Machine-learning estimates, not calculations

Within ML-estimated HSE, a Fe-on-Al substitution adjacent to a W-on-Al substitution (Fe_Al–W_Al) in sapphire (Al₂O₃) is found to have a binding energy (positive if they attract) (Fe_Al(-1) + W_Al(-1) → Fe_Al–W_Al(-2)) of 0.35 eV.
A F-on-Se substitution adjacent to a Li-on-W substitution (F_Se–Li_W) in 2H-WSe₂ was studied in estimated HSE, where its binding energy (positive if they attract) (F_Se(+1) + Li_W(-2) → F_Se–Li_W(-1)) equals 2.41 eV.
Within surrogate HSE, an As-on-O substitution adjacent to a vacant Ti site (As_O–Va_Ti) in rutile (TiO₂) is found to have a binding energy (positive if they attract) (As_O(+3) + v_Ti(-4) → As_O–v_Ti(-1)) of 2.54 eV.
An In-on-Zn substitution adjacent to an Y-on-Zn substitution (In_Zn–Y_Zn) in sphalerite (ZnS) was studied in ML-predicted HSE, where its binding energy (positive if they attract) (In_Zn(+1) + Y_Zn(-1) → In_Zn–Y_Zn(0)) equals 0.6 eV.
A substitutional Ag dopant adjacent to a substitutional Zn dopant (Ag_Si–Zn_Si) in Si was studied in surrogate HSE, where its binding energy (positive if they attract) (Ag_Si(+1) + Zn_Si(0) → Ag_Si–Zn_Si(+1)) equals 1.73 eV.
A Sb-on-B substitution adjacent to the K interstitial (Sb_B–Kᵢ) in h-BN (P6₃/mmc) was studied in ML-HSE, where its binding energy (positive if they attract) (Sb_B(-1) + K_i(0) → Sb_B–K_i(-1)) equals 3.48 eV.
Within ML-predicted HSE, a vanadium-on-Si substitution adjacent to the Li interstitial in 4H-SiC is found to have a binding energy (positive if they attract) (vanadium_Si(0) + Li_i(+1) → vanadium_Si–Li_i(+1)) of 0.53 eV.
A Be-on-Si substitution adjacent to a P-on-Si substitution (Be_Si–P_Si) in alpha-quartz SiO₂ (P3₂21) was studied in estimated HSE, where its binding energy (positive if they attract) (Fermi level at mid-gap) equals 2.49 eV.
Within ML-HSE, an O-on-Zr antisite defect adjacent to a P-on-Zr substitution (O_Zr–P_Zr) in ordered Hf₀.₅Zr₀.₅O₂ (Pc) (compositionally ordered alloy) is found to have a binding energy (positive if they attract) (O_Zr(-4) + P_Zr(-1) → O_Zr–P_Zr(-5)) of 0.9 eV.
An Ag-on-In substitution adjacent to a vacant O site (Ag_In–Va_O) in c-In₂O₃ was studied in estimated HSE, where its binding energy (positive if they attract) (Ag_In(0) + v_O(+2) → Ag_In–v_O(+2)) equals 0.82 eV.
Fe on Zn's site next to Mg on In's site in InGaZnO4 (P2/m) (an ordered alloy) was studied in ML-predicted HSE, where its binding energy (positive if they attract) (Fe_Zn(+1) + Mg_In(-1) → Fe_Zn–Mg_In(0)) equals 0.38 eV.
Within estimated HSE, a Ge-on-Mo substitution adjacent to the O interstitial (Ge_Mo–Oᵢ) in 2H-MoS₂ is found to have a binding energy (positive if they attract) (Ge_Mo(0) + O_i(0) → Ge_Mo–O_i(0)) of 0.22 eV.
Within ML-estimated HSE, a Na-on-Al substitution adjacent to a W-on-Al substitution (Na_Al–W_Al) in AlN is found to have a binding energy (positive if they attract) (between neutral defects) of 5.78 eV.
Within surrogate HSE, a C-on-Hf substitution adjacent to a Si-on-Hf antisite defect (C_Hf–Si_Hf) in hafnon (HfSiO₄) is found to have a binding energy (positive if they attract) (C_Hf(-2) + Si_Hf(-1) → C_Hf–Si_Hf(-3)) of 1.01 eV.
An As-on-Ga substitution adjacent to a C-on-Ga substitution (As_Ga–C_Ga) in GaN was studied in ML-estimated HSE, where its binding energy (positive if they attract) (between neutral defects) equals 1.33 eV.
Within surrogate HSE, a Zn-on-Ge substitution adjacent to the H interstitial (Zn_Ge–Hᵢ) in hexagonal GeO₂ is found to have a binding energy (positive if they attract) (Zn_Ge(0) + H_i(+1) → Zn_Ge–H_i(+1)) of 1.02 eV.
A Fe-on-Zn substitution adjacent to the O interstitial (Fe_Zn–Oᵢ) in ZnSe was studied in estimated HSE, where its binding energy (positive if they attract) (Fe_Zn(+1) + O_i(0) → Fe_Zn–O_i(+1)) equals 0.2 eV.
Within ML-HSE, a Sr-on-Zr substitution adjacent to the Cl interstitial (Sr_Zr–Clᵢ) in monoclinic ZrO₂ is found to have a binding energy (positive if they attract) (between neutral defects) of 2.05 eV.
Within ML-predicted HSE, a Ti-on-Ga substitution adjacent to the Li interstitial (Ti_Ga–Liᵢ) in beta-Ga₂O₃ is found to have a binding energy (positive if they attract) (Ti_Ga(+1) + Li_i(+1) → Ti_Ga–Li_i(+2)) of -0.38 eV.
Within ML-predicted HSE, a Sr-on-Be substitution adjacent to a Ti-on-Be substitution (Sr_Be–Ti_Be) in wurtzite BeO is found to have a binding energy (positive if they attract) (between neutral defects) of 0.46 eV.
A Ta-on-Si substitution adjacent to an Y-on-Si substitution (Ta_Si–Y_Si) in sinoite (Si₂N₂O) was studied in ML-estimated HSE, where its binding energy (positive if they attract) (Fermi level at the valence band's top) equals 0.2 eV.
A B-on-Hf substitution adjacent to the F interstitial (B_Hf–Fᵢ) in monoclinic HfO₂ (P2₁/c) was studied in ML-HSE, where its binding energy (positive if they attract) (Fermi level at the host's own trapped hole's level) equals 0.71 eV.
Within ML-estimated HSE, a Be-on-Sr substitution adjacent to a Sn-on-Ti substitution (Be_Sr–Sn_Ti) in tetragonal SrTiO₃ (I4/mcm) is found to have a binding energy (positive if they attract) (Be_Sr(0) + Sn_Ti(0) → Be_Sr–Sn_Ti(0)) of 0.02 eV.
The complex formed by a substitutional Te impurity at the O site and a substitutional Re impurity at the Sn site in rutile SnO2 (P42/mnm, #136) was studied in surrogate HSE, where its binding energy (positive if they attract) (Re_Sn(+1) + Te_O(0) → Re_Sn–Te_O(+1)) equals 0.48 eV.
Within ML-estimated HSE, a Lu-on-Sn substitution adjacent to the Co interstitial (Lu_Sn–Coᵢ) in alpha-SnO (P4/nmm) is found to have a binding energy (positive if they attract) (Lu_Sn(-1) + Co_i(+2) → Lu_Sn–Co_i(+1)) of 0.74 eV.
Within ML-estimated HSE, a vacant As site adjacent to the O interstitial (Va_As–Oᵢ) in AlAs is found to have a binding energy (positive if they attract) (v_As(-1) + O_i(0) → v_As–O_i(-1)) of 1.37 eV.
Within ML-HSE, an Ag-on-Ca substitution adjacent to an Al-on-Ca substitution (Ag_Ca–Al_Ca) in CaF₂ (Fm3̄m) is found to have a binding energy (positive if they attract) (Ag_Ca(-1) + Al_Ca(+1) → Ag_Ca–Al_Ca(0)) of 0.69 eV.
A Li-on-Sc substitution adjacent to a vacant Sc site (Li_Sc–Va_Sc) in cubic Sc₂O₃ was studied in ML-estimated HSE, where its binding energy (positive if they attract) (Fermi level at mid-gap) equals -1.29 eV.
Within surrogate HSE, an As-on-Ga antisite defect adjacent to a vacant Ga site (As_Ga–Va_Ga) in GaAs is found to have a binding energy (positive if they attract) (As_Ga(+2) + v_Ga(-1) → As_Ga–v_Ga(+1)) of 0.99 eV.